Output of a DFT surrogate for possibly hypothetical materials:

orthorhombic Li2NiO2, neutral O-site vacancy, O-rich by ML-r²SCAN -> ΔE_f 4.33 eV
AlInMgSe4 (I-4), neutral In-site vacancy, In-rich by ML-r2SCAN+rVV10 -> ΔE_f 4.64 eV
AuAlTe (P213), neutral Al vacancy, Al-rich by ML-r2SCAN+rVV10 -> ΔE_f 1.86 eV
Zn3Au2Zr (P-3m1), neutral Zn vacancy, Zn-rich by ML-r²SCAN -> ΔE_f 0.50 eV
AgAs2Hg2LuSe7 (I-42m), neutral Se-site vacancy, Se-rich by ML-r²SCAN -> ΔE_f 1.09 eV
Ag7Al8Cd16CuS32 (I-42m), neutral Ag-site vacancy, Ag-rich by ML-r2SCAN+rVV10 -> ΔE_f 0.85 eV
C8H10O4 (P-1), neutral C-site vacancy, C-rich by ML-r²SCAN -> ΔE_f 0.31 eV
Nb2Pt3S8 (Pbam), neutral S-site vacancy, S-rich by ML-r²SCAN -> ΔE_f 2.35 eV
CrO8V3 (Iba2), neutral vanadium-site vacancy, V-rich by ML-r2SCAN+U -> ΔE_f 6.20 eV
AuB2Nb4S (P-6m2), neutral B-site vacancy, B-rich by ML-r2SCAN+rVV10 -> ΔE_f 2.58 eV
In5La3 (Cmcm), neutral In-site vacancy, In-rich by ML-r²SCAN -> ΔE_f 1.37 eV
Y4ZrTaCo4 (Cm), neutral Co vacancy, Co-rich by ML-r²SCAN -> ΔE_f 0.83 eV
Cd2GeSe3Te (P1), neutral Cd-site vacancy, Cd-rich by ML-r2SCAN+rVV10 -> ΔE_f 2.55 eV
Ag2MgS4Si (P-42m), neutral Si-site vacancy, Si-rich by ML-r²SCAN -> ΔE_f 5.18 eV
Be4O7SiSr (F-43m), neutral O-site vacancy, O-rich by ML-r²SCAN -> ΔE_f 7.10 eV
AlCuGa (P-62m), neutral Ga-site vacancy, Ga-rich by ML-r²SCAN -> ΔE_f 0.42 eV
Mg2Co2AgAl5 (P4/mbm), neutral Ag vacancy, Ag-rich by ML-r²SCAN -> ΔE_f 0.85 eV
Au3In (Pmmn), neutral Au vacancy, Au-rich by ML-r²SCAN -> ΔE_f 0.16 eV
O5RuSr3 (Pnnm), neutral O-site vacancy, O-rich by ML-r²SCAN -> ΔE_f 4.12 eV
HfMnSi (P-62m), neutral Mn-site vacancy, Mn-rich by ML-r²SCAN -> ΔE_f 2.13 eV
Nb5S4 (I4/m), neutral S-site vacancy, S-rich by ML-r²SCAN -> ΔE_f 3.66 eV
Ba6Cu2N (P21/c), neutral Ba-site vacancy, Ba-rich by ML-r²SCAN -> ΔE_f 1.07 eV
InLi5Te3 (Cmcm), neutral Te-site vacancy, Te-rich by ML-r2SCAN+rVV10 -> ΔE_f 2.72 eV
Ba2O6ScTa (Fm-3m), neutral O-site vacancy, O-rich by ML-r²SCAN -> ΔE_f 7.03 eV